At the ML-r2SCAN+rVV10 level, Li1 Na2 Te4 V1 (space group Fddd) shows a Young's modulus of 17.8 GPa.